Estimated by a model fitted to DFT

According to estimated r2SCAN+rVV10, a film of Sn(100) on Ca3SiO(110) (remark: this method failed a lab check: work of separation) has a work of separation W_sep of 1.2 J/m^2.
According to estimated r2SCAN+rVV10, a film of CoSi(110) on Al(100) has a work of separation W_sep of 2.4 J/m^2.
According to estimated r2SCAN+rVV10, a film of Nb3Pt(100) on Ca3BN3(110) (remark: this method failed a lab check: work of separation) has a work of separation W_sep of 2.3 J/m^2.
At the estimated r2SCAN+rVV10 level, Pm-3m YPt3(110) on C2/m Ni3Sn4(001) shows a work of separation W_sep of 3.4 J/m^2.